Estimated by a model fitted to DFT

Pnma ZrPtGe(100) on Fm-3m HoS(100)
functional: surrogate r²SCAN+rVV10
work of separation: 2.27 J/m²

tetragonal Ba2Nb5O9(001)/tetragonal Ta4N5(001)
functional: surrogate r²SCAN+rVV10
work of separation: 3.56 J/m²

Pm-3m ZrRu(111) on Cmcm ZrTe5(010)
functional: surrogate r²SCAN+rVV10
work of separation: 2.51 J/m²

fcc platinum(111)/orthorhombic yttrium monosilicide (010)
functional: surrogate r²SCAN+rVV10
work of separation: 3.95 J/m²

P63/mmc Ta2AlC(0001) on I4/mmm OsAl2(101)
functional: surrogate r²SCAN+rVV10
remark: this method failed a lab check: work of separation
work of separation: 4.43 J/m²

hexagonal magnesium(0001)/rhombohedral barium hexafluorosilicate (11-20)
functional: surrogate r²SCAN+rVV10
remark: this method failed a lab check: work of separation
work of separation: 0.31 J/m²

TiAl-ended Ti3AlC(001) with a tungsten(110) overlayer
functional: surrogate r²SCAN+rVV10
remark: this method has passed no lab check, and failed one on pairs that react
work of separation: 4.16 J/m²

cubic PmPo(100)/tetragonal iron platinum (100)
functional: surrogate r²SCAN+rVV10
work of separation: 2.66 J/m²

CsCl-type LiTl(100)/hexagonal Ti3Se4(10-10)
functional: surrogate r²SCAN+rVV10
work of separation: 1.29 J/m²

Imma BaAg2(011) on P63/mmc Tb(10-10)
functional: surrogate r²SCAN+rVV10
work of separation: 1.35 J/m²

hexagonal LaGa2(10-11)/tetragonal silver indium selenide (110)
functional: surrogate r²SCAN+rVV10
remark: this method failed a lab check: work of separation
work of separation: 1.34 J/m²

monoclinic niobium ditelluride (10-1)/bcc tungsten(100)
functional: surrogate r²SCAN+rVV10
work of separation: 2.78 J/m²

hexagonal sodium antimonide (0001)/α-Mg3Sb2(0001)
functional: surrogate r²SCAN+rVV10
work of separation: 0.79 J/m²

R-3c Cr2O3(01-12) on 4H SiC(11-20)
functional: surrogate r²SCAN+rVV10
work of separation: 3.6 J/m²

hexagonal beryllium(0001)/cubic lead telluride (100)
functional: surrogate r²SCAN+rVV10
remark: this method failed a lab check: work of separation
work of separation: 0.75 J/m²

I4/mmm Pt2Si(112) on Fdd2 Sr3As4(010)
functional: surrogate r²SCAN+rVV10
remark: this method failed a lab check: work of separation
work of separation: 1.53 J/m²